Predictions of a model fitted to DFT (not first-principles results)

1. Cu2HfSe3 (Cc, No. 9), hafnium antisite on the copper site (Hf_Cu): ML-HSE06 (remark: further charges may be stable) acceptor ionization energy (0/-) 1.59 eV
2. ZnxCd1−xSe (x = 0.1875)/MgS1−xTex (x = 0.75) heterostructure (substrate: In0.125Al0.875Sb(001)): ML-HSE06+SOC (remark: this method failed a lab check) VBO (first layer − the second layer) 0.00 eV